Surrogate-model predictions

compound & theory & remark & work of separation [J m⁻²] \\
\hline
P6/mmm HfB2(11-20) on P4/nmm PrSF(001) & estimated r2SCAN+rVV10 & this method failed a lab check: work of separation & 1.5 \\
ScGe$_2$(010) [Cmcm]/Y$_4$C$_5$(100) [Pbam] junction & estimated r2SCAN+rVV10 & - & 1.88 \\
P4/mmm Sr2Nb5O9(001) on Fm-3m Pt(110) & estimated r2SCAN+rVV10 & - & 2.66 \\
Ni$_3$C(01$\bar{1}$2) [R$\bar{3}$c]/MgTe(11$\bar{2}$0) [P6$_3$mc] junction & estimated r2SCAN+rVV10 & this method failed a lab check: work of separation & 1.64 \\
Pt(110) [Fm$\bar{3}$m]/LaInO$_3$(100) [Pnma] junction & estimated r2SCAN+rVV10 & this method failed a lab check: work of separation & 2.07 \\
YPd$_3$(100) [Pm$\bar{3}$m]/CoGa(110) [Pm$\bar{3}$m] junction & estimated r2SCAN+rVV10 & - & 3.22 \\
BaSnO$_3$(100) [Pm$\bar{3}$m]/ThOS(001) [P4/nmm] junction & estimated r2SCAN+rVV10 & - & 0.93 \\
NbSe$_2$(0001) [P6$_3$/mmc]/TaSb$_2$(20$\bar{1}$) [C2/m] junction & estimated r2SCAN+rVV10 & - & 0.59 \\
LiPd(10$\bar{1}$0) [P$\bar{6}$m2]/Ti$_5$Se$_4$(100) [I4/m] junction & estimated r2SCAN+rVV10 & - & 1.82 \\
Pm-3m ZrRu(100) on Fm-3m Ag(111) & estimated r2SCAN+rVV10 & - & 2.83 \\
Os(10$\bar{1}$1) [P6$_3$/mmc]/Tb(10$\bar{1}$0) [P6$_3$/mmc] junction & estimated r2SCAN+rVV10 & - & 4.46 \\
MgPd(110) [Pm$\bar{3}$m]/SrAgP(0001) [P6$_3$/mmc] junction & estimated r2SCAN+rVV10 & this method failed a lab check: work of separation & 1.39 \\
WB(001) [I4$_1$/amd]/Os(10$\bar{1}$1) [P6$_3$/mmc] junction & estimated r2SCAN+rVV10 & - & 5.86 \\
Hf$_2$Ge(112) [I4/mcm]/CuCl(110) [F$\bar{4}$3m] junction & estimated r2SCAN+rVV10 & this method failed a lab check: work of separation & 2.43 \\
ZrSiSe(001) [P4/nmm]/CuInSe$_2$(101) [I$\bar{4}$2d] junction & estimated r2SCAN+rVV10 & this method failed a lab check: work of separation & 0.23 \\
Ir(110) [Fm$\bar{3}$m]/TaNi$_2$(112) [I4/mmm] junction & estimated r2SCAN+rVV10 & - & 6.48 \\
ZrPtGe(100) [Pnma]/Hf$_5$Ge$_3$(10$\bar{1}$0) [P6$_3$/mcm] junction & estimated r2SCAN+rVV10 & - & 3.59 \\
ZrRh$_3$(100) [Pm$\bar{3}$m]/ZrTe(10$\bar{1}$1) [P$\bar{6}$m2] junction & estimated r2SCAN+rVV10 & - & 3.79 \\
NbGa$_3$(101) [I4/mmm]/MnIr(110) [P4/mmm] junction & estimated r2SCAN+rVV10 & - & 3.89 \\
VTc(110) [Pm$\bar{3}$m]/Ba$_3$V$_2$O$_8$(0001) [R$\bar{3}$m] junction & estimated r2SCAN+rVV10 & this method failed a lab check: work of separation & 0.48 \\
Au(100) [Fm$\bar{3}$m]/ThNi$_2$(10$\bar{1}$1) [P6/mmm] junction & estimated r2SCAN+rVV10 & - & 2.97 \\
P4/nmm BiOI(001) on I-42d ZnSnSb2(100) & estimated r2SCAN+rVV10 & - & 0.15 \\
TaC(100) [Fm$\bar{3}$m]/Cu(111) [Fm$\bar{3}$m] junction & estimated r2SCAN+rVV10 & - & 2.4 \\
HfSi(110) [Pnma]/PaN(111) [Fm$\bar{3}$m] junction & estimated r2SCAN+rVV10 & - & 2.73 \\
Os(10$\bar{1}$1) [P6$_3$/mmc]/Mo$_3$Te$_4$(10$\bar{1}$1) [R$\bar{3}$] junction & estimated r2SCAN+rVV10 & - & 2.35 \\
Ir(110) [Fm$\bar{3}$m]/K(110) [Im$\bar{3}$m] junction & estimated r2SCAN+rVV10 & - & 1.52 \\
Pd(100) [Fm$\bar{3}$m]/Bi$_2$TeO$_6$(110) [Cmce] junction & estimated r2SCAN+rVV10 & this method failed a lab check: work of separation & 1.81 \\
TaO$_2$(100) [P4$_2$/mnm]/Pt(111) [Fm$\bar{3}$m] junction & estimated r2SCAN+rVV10 & - & 2.37 \\
HoHg(111) [Pm$\bar{3}$m]/Tm$_2$O$_2$S(0001) [P$\bar{3}$m1] junction & estimated r2SCAN+rVV10 & this method failed a lab check: work of separation & 1.97 \\
LiPd(0001) [P$\bar{6}$m2]/ZrGeO$_4$(103) [I4$_1$/a] junction & estimated r2SCAN+rVV10 & this method failed a lab check: work of separation & 3.45 \\
AcOCl(001) [P4/nmm]/SrMg$_2$N$_2$(0001) [P$\bar{3}$m1] junction & estimated r2SCAN+rVV10 & - & 0.22 \\
Rh(110) [Fm$\bar{3}$m]/GaP(111)B [F$\bar{4}$3m] junction & estimated r2SCAN+rVV10 & this method failed a lab check: work of separation & 3.81 \\